Learned estimates of DFT results for materials that may not exist (not first-principles results).

ML-DFT-r2SCAN run on La3Sc3Al2SnO14 [P321] finished: mean electron effective mass = 1.33 m_e
ML-r²SCAN+rVV10 run on monoclinic P4H9BrO2 [No. 15] finished: mean electron effective mass = 1.47 m_e
ML-DFT-r2SCAN run on orthorhombic NaSi2N3 [No. 36] finished: mean electron effective mass = 0.47 m_e
ML-DFT-r2SCAN run on trigonal KRbTeF6 [No. 143] finished: mean electron effective mass = 2.42 m_e